Estimates for ideal, clean interfaces

CuAu(001) [P4/mmm] with a HoHg(100) [Pm-3m] overlayer by estimated r2SCAN+rVV10 → interfacial work of separation 3.49 J/m^2
Pm-3m SmRh(100) on Pm-3m LaPd3(110) by estimated r2SCAN+rVV10 → interfacial work of separation 3.51 J/m^2
Si(110) [Fd-3m] with a ScGe2(021) [Cmcm] overlayer by estimated r2SCAN+rVV10 (remark: this method failed a lab check: work of separation) → interfacial work of separation 2.08 J/m^2
Sm(0001) [P6_3/mmc] with a VIr3(100) [Pm-3m] overlayer by estimated r2SCAN+rVV10 → interfacial work of separation 4.34 J/m^2
Tb(10-10) [P6_3/mmc] with a Ti(10-10) [P6_3/mmc] overlayer by estimated r2SCAN+rVV10 → interfacial work of separation 2.97 J/m^2
NdMg2(100) [Fd-3m] with a TaGe2(0001) [P6_222] overlayer by estimated r2SCAN+rVV10 → interfacial work of separation 2.55 J/m^2
Pm-3m LaZn(110) on Pnma Ir2Si(010) by estimated r2SCAN+rVV10 → interfacial work of separation 3.56 J/m^2
SiSe2(100) [Ibam] with a MoO2(101) [P4_2/mnm] overlayer by estimated r2SCAN+rVV10 (remark: this method failed a lab check: work of separation) → interfacial work of separation 0.44 J/m^2
Fd-3m YNi2(111) on R-3m Ba3Nb2O8(0001) by estimated r2SCAN+rVV10 (remark: this method failed a lab check: work of separation) → interfacial work of separation 1.46 J/m^2
ZnAs2(100) [P2_1/c] with a RbAlF4(001) [P4/mbm] overlayer by estimated r2SCAN+rVV10 → interfacial work of separation 0.18 J/m^2
Pm-3m SrTl(100) on Im-3 IrAs3(100) by estimated r2SCAN+rVV10 (remark: this method failed a lab check: work of separation) → interfacial work of separation 2.25 J/m^2
Mo3Te4(10-11) [R-3] with a TiSi(210) [Pnma] overlayer by estimated r2SCAN+rVV10 → interfacial work of separation 1.33 J/m^2
P-6m2 LiPd(10-10) on Cmcm Sr3Sn2O7(100) by estimated r2SCAN+rVV10 (remark: this method failed a lab check: work of separation) → interfacial work of separation 1.17 J/m^2
MoS2(0001) [R3m] with an YPt2(110) [Fd-3m] overlayer by estimated r2SCAN+rVV10 (remark: this method failed a lab check: work of separation) → interfacial work of separation 1.43 J/m^2
Sn2S3(001) [Pnma] with a Li3As(0001) [P6_3/mmc] overlayer by estimated r2SCAN+rVV10 → interfacial work of separation 0.62 J/m^2
RuP2(101) [Pnnm] with a ZnGa2O4(100) [Fd-3m] overlayer by estimated r2SCAN+rVV10 → interfacial work of separation 2.3 J/m^2